Formula, Symmetry, Case, Functional, Remark, Result
Pb1 Pr1 Ti1 Y1, F-43m, "neutral missing Pb atom (VPb), Pb-rich limit", ML-r2SCAN, -, E_form 3.20 eV
VSn2/In2AsP(110) interface, -, -, ML-r²SCAN with HSE06 band edges, this method failed a lab check, Ec − EF at the interface 0.02 eV
Cu1 Ge2 Rh1, Pmc2_1, -, ML-HSE06, -, estimated band gap 0.00 eV
As1 Br1 Eu1 O2, P2_1/m, -, ML-r2SCAN, -, electron band mass 0.97 m₀
"amorphous Se-Ga-S (30 at.% Ga and 21 at.% S, balance Se)", -, -, ML-HSE06, a learned potential made the glass, estimated bandgap without tail states 2.15 eV
Cu4 In1 Th1, F-43m, -, ML-PBEsol, -, ρ(300 K) 43.3 μΩ-cm
Zr3Cu4Si2 on SiGe(110), -, -, ML-r²SCAN with HSE06 band edges, this method failed a lab check, Ec − EF at the interface 0.50 eV
Al1 O6 Ta1 Ti1, P2_12_12, (100)-oriented surface, ML-r2SCAN, -, E_vac − E_VBM 7.81 eV
"Cd0.625Zn0.375S/Zn0.8125Cd0.1875S0.875Se0.125 heterostructure, pseudomorphic on Zn0.875Cd0.125Se(001)", -, -, ML-HSE06+SOC, this method failed a lab check, ΔEv (Zn0.375Cd0.625S relative to Zn0.8125Cd0.1875S0.875Se0.125) -0.25 eV
B6 Mn1 O12 Ra2, R-3c, -, ML-r2SCAN, -, static dielectric constant ε0 7.7
"Ge0.5Si0.5/Ge0.25Si0.75 heterostructure, pseudomorphic on Si0.71875Ge0.28125(001)", -, -, ML-HSE06+SOC, this method failed a lab check, ΔEv (Si0.5Ge0.5 relative to Si0.75Ge0.25) 0.24 eV
Ni9 O10, Pbcm, "(010)-oriented surface, from the bulk band edges", ML-HSE06, -, E_vac − E_VBM 5.98 eV